Values estimated by a neural network for possibly hypothetical materials

When Pa$\bar{3}$ ZnSe$_{2}$(100) on Fm$\bar{3}$m Co$_{2}$FeAl(111) is calculated with ML-r2SCAN+rVV10 (remark: this method failed a lab check), the ideal work of separation is 3.10 J/m².